Surrogate-model predictions

* P63/mmc Re(0001) on F-43m CuCl(111)A: ML-estimated r²SCAN+rVV10 (remark: this method failed a lab check: work of separation) work of separation 2 J/m²
* orthorhombic BaAg₂(112)/tetragonal MnIr(112): ML-estimated r²SCAN+rVV10 work of separation 2.35 J/m²
* Au(111)/SrMoO₃(110) interface: ML-estimated r²SCAN+rVV10 (remark: this method has passed no lab check, and failed one on pairs that react) work of separation 1.25 J/m²
* hexagonal MgB₂(10-10)/hexagonal Dy(10-10): ML-estimated r²SCAN+rVV10 work of separation 4 J/m²
* cubic LaRh₂(111)/cubic Rh(111): ML-estimated r²SCAN+rVV10 work of separation 3.58 J/m²
* rhombohedral LiPb(10-11)/cubic LaMg₃(100): ML-estimated r²SCAN+rVV10 work of separation 1.6 J/m²
* tetragonal NbGa₃(101)/orthorhombic Si₂N₂O(110): ML-estimated r²SCAN+rVV10 (remark: this method failed a lab check: work of separation) work of separation 1.82 J/m²
* P42/mnm MoO2(100) on Cmc21 Si2N2O(110): ML-estimated r²SCAN+rVV10 (remark: this method failed a lab check: work of separation) work of separation 2.92 J/m²
* Ir(001)/Si-terminated W₅Si₃(110) interface: ML-estimated r²SCAN+rVV10 (remark: this method has passed no lab check, and failed one on pairs that react) work of separation 4.72 J/m²
* cubic YPd₃(111)/cubic Si(111): ML-estimated r²SCAN+rVV10 (remark: this method failed a lab check: work of separation) work of separation 3.02 J/m²
* Fd-3m YRh2(111) on Pnma Fe3C(010): ML-estimated r²SCAN+rVV10 work of separation 3.51 J/m²
* tetragonal Cr₅B₃(101)/tetragonal LaCuOS(001): ML-estimated r²SCAN+rVV10 (remark: this method failed a lab check: work of separation) work of separation 2.81 J/m²